Surrogate-model predictions

According to estimated HSE06, Al on Zr's site next to P on Zr's site in monoclinic ZrO2 (P21/c) has a binding energy (Al$_{Zr}$[+] + P$_{Zr}$[+] ⇌ (Al$_{Zr}$–P$_{Zr}$)[2+], > 0 is attractive) of 0.76 eV.

At the ML-predicted r²SCAN level, F migration by the vacancy mechanism in GaN (P63mc) (wurtzite, on N's site, paired with a vacancy of N, charge +1) shows a migration barrier of 3.97 eV.

At the estimated r²SCAN level, Ni migration by the interstitial mechanism in TiO2 (P42/mnm) (rutile, charge 0) shows a migration barrier of 0.48 eV.

At the surrogate HSE06 level, the complex formed by a substitutional Zn impurity at the Sn site and a substitutional Be impurity at the Sn site (Zn$_{Sn}$–Be$_{Sn}$) in rutile SnO$_2$ (P4$_2$/mnm, no. 136) (remark: shallow levels aren't counted) shows a (3−/4−) CTL above the VBM of 2.67 eV.

At the estimated HSE06 level, the complex formed by a substitutional Te impurity at the P site and a substitutional Mo impurity at the Ga site (Te$_{P}$–Mo$_{Ga}$) in zinc-blende GaP (F$\bar{4}$3m, no. 216) shows a binding energy (E$_F$ at the CBM, > 0 is attractive) of 0.82 eV.

According to estimated HSE06, C on O's site next to interstitial N in β-Ga2O3 (C2/m) has a binding energy (C$_{O}$[0] + N$_{i}$[+] ⇌ (C$_{O}$–N$_{i}$)[+], > 0 is attractive) of 2.32 eV.

According to ML-HSE06, the complex formed by a substitutional Sb impurity at the Ga site and a substitutional Cu impurity at the Ga site (Sb$_{Ga}$–Cu$_{Ga}$) in zinc-blende GaAs has a binding energy (Cu$_{Ga}$[2−] + Sb$_{Ga}$[2+] ⇌ (Cu$_{Ga}$–Sb$_{Ga}$)[0], > 0 is attractive) of 1.11 eV.

According to estimated r²SCAN, Sn$_{i}$ migration in Al$_2$O$_3$ (C2/m, no. 12) (θ-phase, +2 charge state) has a migration barrier of 1.2 eV.

According to surrogate HSE06, the complex formed by interstitial Na and C on the Si site (Na$_{i}$–C$_{Si}$) in β-SiC has a binding energy (E$_F$ at midgap, > 0 is attractive) of 0.32 eV.

According to surrogate HSE06, the complex formed by interstitial vanadium and substitutional Sn in diamond (C) (remark: shallow levels aren't counted) has a (0/−) CTL above the VBM of 4.37 eV.

According to ML-predicted HSE06, F on O's site next to interstitial C in monoclinic HfO2 (P21/c) has a binding energy (F$_{O}$[+] + C$_{i}$[0] ⇌ (F$_{O}$–C$_{i}$)[+], > 0 is attractive) of 0.22 eV.

At the ML-estimated HSE06 level, interstitial Mn next to interstitial Ni in zinc-blende InP (F-43m) shows a binding energy (E$_F$ at the CBM, > 0 is attractive) of 0.34 eV.

According to ML-HSE06, Nb on Si's site next to Si on O's site in HfSiO4 (I41/amd) has a binding energy (E$_F$ at midgap, > 0 is attractive) of 1.34 eV.

At the ML-HSE06 level, the complex formed by a substitutional Sb impurity at the Zn site and a substitutional Mn impurity at the Zn site (Sb$_{Zn}$–Mn$_{Zn}$) in wurtzite ZnO (P6$_3$mc, no. 186) shows a binding energy (E$_F$ at the VBM, > 0 is attractive) of -0.92 eV.

According to estimated HSE06, the complex formed by interstitial H and a substitutional Hf impurity at the Ga site (H$_{i}$–Hf$_{Ga}$) in CuAu-I ordered In$_{0.5}$Ga$_{0.5}$As (modeled as an ordered alloy) (remark: shallow levels aren't counted) has a (2+/0) CTL above the VBM of 0.48 eV.

At the ML-estimated HSE06 level, the complex formed by interstitial Fe and B on the N site (Fe$_{i}$–B$_{N}$) in hexagonal BN shows a binding energy (B$_{N}$[−] + Fe$_{i}$[0] ⇌ (B$_{N}$–Fe$_{i}$)[−], > 0 is attractive) of 2.78 eV.

According to ML-estimated HSE06, Sr migration by the interstitial mechanism in BeO (P63mc) (wurtzite, charge +2) has a migration barrier of 1.66 eV.

At the surrogate HSE06 level, the complex formed by interstitial vanadium and a substitutional Zn impurity at the Mo site in molybdenite (MoS$_2$) (P6$_3$/mmc, no. 194) (remark: shallow levels aren't counted) shows a (0/−) CTL above the VBM of 0.52 eV.

According to ML-predicted r²SCAN, Ta migration by the interstitial mechanism in Ge (Fd-3m) (diamond-cubic, charge +3) has a migration barrier of 1.47 eV.

At the ML-predicted HSE06 level, the complex formed by a substitutional Mo impurity at the Sr site and a substitutional C impurity at the O site (Mo$_{Sr}$–C$_{O}$) in tetragonal TiSrO$_3$ (remark: shallow levels aren't counted) shows a (3+/2+) CTL below the CBM of 0.86 eV.

At the estimated r²SCAN level, Cr$_{i}$ migration in Si$_2$N$_2$O (Cmc2$_1$, no. 36) (orthorhombic, neutral) shows a migration barrier of 0.46 eV.

According to ML-estimated HSE06, the complex formed by Si on the O site and a substitutional F impurity at the O site (Si$_{O}$–F$_{O}$) in alpha-quartz SiO$_2$ (P3$_2$21, no. 154) (remark: shallow levels aren't counted) has a (3+/2+) CTL above the VBM of 1.51 eV.

At the ML-HSE06 level, the complex formed by a substitutional Sn impurity at the Mg site and a substitutional P impurity at the Mg site (Sn$_{Mg}$–P$_{Mg}$) in B1 MgO shows a binding energy (P$_{Mg}$[+] + Sn$_{Mg}$[2+] ⇌ (P$_{Mg}$–Sn$_{Mg}$)[3+], > 0 is attractive) of -0.17 eV.

At the ML-predicted HSE06 level, the complex formed by a substitutional Zn impurity at the La site and a substitutional C impurity at the O site (Zn$_{La}$–C$_{O}$) in hexagonal La$_2$O$_3$ (P$\bar{3}$m1, no. 164) (remark: shallow levels aren't counted) shows a (3+/+) CTL above the VBM of 3.17 eV.

At the ML-r²SCAN level, F$_{i}$ migration in ZnS (F$\bar{4}$3m, no. 216) (zinc-blende, -1 charge state) shows a migration barrier of 1.2 eV.

At the ML-HSE06 level, the complex formed by a substitutional N impurity at the O site and a substitutional Cl impurity at the O site (N$_{O}$–Cl$_{O}$) in C-type Y$_2$O$_3$ shows a binding energy (neutral pair from neutral constituents, > 0 is attractive) of 3.03 eV.

According to ML-predicted HSE06, the complex formed by interstitial Li and a substitutional F impurity at the O site (Li$_{i}$–F$_{O}$) in alpha-SnO has a binding energy (F$_{O}$[+] + Li$_{i}$[+] ⇌ (F$_{O}$–Li$_{i}$)[2+], > 0 is attractive) of -0.18 eV.

At the ML-predicted HSE06 level, the complex formed by a substitutional P impurity at the Si site and a substitutional Ge impurity at the Si site (P$_{Si}$–Ge$_{Si}$) in β-Si$_3$N$_4$ shows a binding energy (Ge$_{Si}$[0] + P$_{Si}$[+] ⇌ (Ge$_{Si}$–P$_{Si}$)[+], > 0 is attractive) of 0.05 eV.

At the ML-estimated r²SCAN level, Zr migration by the interstitial mechanism in Si (Fd-3m) (diamond-cubic, charge +4) shows a migration barrier of 1.74 eV.

At the ML-predicted HSE06 level, a defect pair of tungsten substituting for boron and zinc substituting for boron in zinc-blende BAs shows a binding energy (W$_{B}$[3+] + Zn$_{B}$[−] ⇌ (W$_{B}$–Zn$_{B}$)[2+], > 0 is attractive) of 1.2 eV.

At the estimated r²SCAN level, Hf$_{i}$ migration in In$_2$O$_3$ (Ia$\bar{3}$, no. 206) (bixbyite, +2 charge state) shows a migration barrier of 1.94 eV.

According to ML-estimated HSE06, the complex formed by a substitutional K impurity at the Al site and a substitutional Ge impurity at the Al site (K$_{Al}$–Ge$_{Al}$) in w-AlN has a binding energy (Ge$_{Al}$[+] + K$_{Al}$[2−] ⇌ (Ge$_{Al}$–K$_{Al}$)[−], > 0 is attractive) of 1.16 eV.